At the ML-r²SCAN+rVV10 level, orthorhombic AlScSr₂Se₅ (Cmc2₁) shows a widest gap in the phonon density of states of 72 1/cm.
At the ML-DFT-r2SCAN level, monoclinic TiZrB₂O₇ (P2/c) shows a widest gap in the phonon density of states of 65 1/cm.
According to ML-DFT-r2SCAN, Ca2PdF6 (Cmce) has a widest gap in the phonon density of states of 22 1/cm.
According to ML-DFT-r2SCAN, rhombohedral AlTa₂N (R3m) has a widest gap in the phonon density of states of 198 1/cm.
At the ML-DFT-r2SCAN level, tetragonal AlHf₂N (I4̄m2) shows a widest gap in the phonon density of states of 159 1/cm.
At the ML-r²SCAN+rVV10 level, monoclinic BiAgSrTe₃ (P2₁/m) shows a widest gap in the phonon density of states of 0 1/cm.
According to ML-DFT-r2SCAN, orthorhombic SnCaBa (Pnma) has a widest gap in the phonon density of states of 10 1/cm.
At the ML-r²SCAN+rVV10 level, hexagonal Ga₄TeSe₃ (P6₃mc) shows a widest gap in the phonon density of states of 26 1/cm.